# Machine-learning estimates for materials that may not exist

We ran ML-r2SCAN meta-GGA on Y6Mn2As9W2 (P2/m) and found that its formation energy is -1.06 eV per atom.

When Zr2RhAu3 (P4mm) is calculated with ML-r2SCAN meta-GGA, the electrical resistivity at 300 K is 20.6 uOhm cm.

We ran ML-r2SCAN+rVV10 on Sn (100) in contact with Pd2Si (10−11) (remark: this method failed a lab check) and found that its reversible work per unit area to separate the interface into two free surfaces is 1.79 J/m^2.

When La4Al2Zn2InGa (P4/mbm) is calculated with ML-r2SCAN+rVV10, the elastic shear modulus is 31.5 GPa.

When the cubic Th (110)/orthorhombic BaH2 (100) interface is calculated with ML-r2SCAN+rVV10 (remark: this method failed a lab check), the work per unit area to separate the interface into two free surfaces is 1.28 J/m^2.

When SrLiCaCl5 (C2/c) is calculated with ML-r2SCAN+rVV10, the CBM effective mass is 0.62 m_e.

When bilayer ThNI is calculated with ML-r2SCAN+rVV10 (remark: this method failed a lab check), the energy per unit area required to separate the layers is 0.277 J/m^2.

When interstitial As in SrCuAs (P63/mmc) is calculated with ML-r2SCAN with HSE06 band edges (remark: further charges may be stable), the E(0/-1) - E_VBM is 0.00 eV.

We ran ML-r2SCAN, quasi-harmonic to first order on SrAuSbTe3 (P21/m) and found that its r²SCAN orientation-averaged coefficient of linear thermal expansion at 300 K is 19.5 10⁻⁶/K.

When Tb6Ga2C (P21/c) is calculated with ML-r2SCAN meta-GGA, the bulk modulus B0 is 58 GPa.

We ran ML-r2SCAN+rVV10 on amorphous Zn76Ga17In7 oxide (remark: a learned potential made the glass) and found that its ΔEf is -1.64 eV per atom.

We ran ML-HSE06 with spin–orbit coupling on the InSb/InAlSb (In content 25%) interface on a (110) InAs substrate (remark: this method failed a lab check) and found that its valence band discontinuity ΔEv (positive if higher in InSb) is 0.56 eV.